crystal & symmetry & theory & DOS at E$_F$ [per eV per atom] \\
\hline
Al$_3$FeSi$_3$Ti & Pmm2, #25 & ML-r2SCAN & 0.288 \\
InIr3 & Pm-3m & ML-r2SCAN & 0.99 \\
Ga$_2$InTi$_3$ & P4/mmm, #123 & ML-r2SCAN & 0.596 \\
Cu6ZnSn & P4/mmm & ML-r²SCAN+rVV10 & 0.283 \\